| crystal | symmetry | case | method | remark | result |
|---|---|---|---|---|---|
| Bi8P4S3 | C2/m | - | ML-DFT-r2SCAN | - | unscreened plasma frequency 2.93 eV |
| SrMnO2 | Pnma, no. 62 | - | ML-r2SCAN+U | - | valence-band hole effective mass 7.0 mₑ |
| melt-quenched amorphous GeS (atomic ratio Ge:S = 34:66) | - | - | ML-DFT-HSE06 | a learned potential made the glass | estimated gap without tail states 2.97 eV |
| Al5Sb3Te3 | Cm, no. 8 | neutral V_Te defect, tellurium-rich environment | ML-r2SCAN+rVV10 | - | E_form 2.80 eV |
| Ti3Ni2Pd3 | Immm | - | ML-DFT-r2SCAN | - | E_form -0.48 eV/atom |
| PdSn3 on a 4H-SiC(0001) substrate | - | - | ML-DFT-r2SCAN | - | specific interfacial energy 1.54 J m-2 |
| Ti2TaV3C4 | R-3m | (11-20) surface | ML-DFT-r2SCAN | - | work function φ 3.81 eV |
| Ba2Ni2PdF10 | P-3m1, no. 164 | - | ML-DFT-HSE06 | - | estimated VBM–CBM gap 3.80 eV |
| CaLa6O4(PO4)4 | P-1, no. 2 | - | ML-DFT-HSE06 | - | electronic dielectric constant 3.29 |
| Rb3KLi2Fe2F12 | R3m, no. 160 | - | ML-r2SCAN, quasi-harmonic to first order | - | r2SCAN-calculated average linear thermal expansivity at T = 300 K 36.1 ×10⁻⁶ K⁻¹ |
| RhPd2Ga3 | P4/mmm, no. 123 | - | ML-DFT-r2SCAN | - | E_form -0.62 eV/atom |
| copper gallium diselenide | I-42d, no. 122 | Mg_Ga defect, under the most favorable growth conditions for the defect | ML-r2SCAN with HSE06 band edges | further charges may be stable | formation energy with the Fermi level at midgap 0.09 eV |